Estimated by a model fitted to DFT

AlN [P63mc], Na hopping via vacancies, wurtzite, on Al's site, paired with a vacancy of Al, charge -5; ML-r2SCAN; long-range migration barrier: 2.58 eV
baddeleyite (ZrO2), F_i-K_i pair; ML-estimated HSE06; binding energy (positive if they attract) (F_i(-1) + K_i(+1) → F_i–K_i(0)): 0.66 eV
o-HfO2 [Pca21], Mn_i defect adjacent to an extra O atom between lattice sites; ML-HSE06 (remark: shallow levels aren't counted); transition level above valence band (-3/-4): 5.78 eV
molybdenite (MoS2) [P63/mmc], complex of an In_Mo substitution and the S vacancy; ML-predicted HSE06 (remark: shallow levels aren't counted); position of the -1/-2 level above the VBM: 0.41 eV